Machine-learning estimates, not calculations

diamond cubic Si [Fd-3m], 1NN complex of the Co interstitial with a single Si vacancy by ML-HSE06 -> binding energy for E_F pinned at the valence band's top 0.91 eV
4H-SiC, P_C substitution next to a Ni_i interstitial by ML-estimated HSE06 -> binding energy (positive if they attract) (P_C(+1) + Ni_i(-1) → P_C–Ni_i(0)) 0.7 eV
monoclinic HfO2, Li_i-Ni_i complex by ML-estimated HSE06 -> binding energy (positive if they attract) (Li_i(+1) + Ni_i(+1) → Li_i–Ni_i(+2)) -0.13 eV
α-quartz SiO2, nearest-neighbor pair of an extra, interstitial chromium atom and gallium in place of one oxygen atom by estimated HSE06 -> binding energy in the neutral charge state 3.3 eV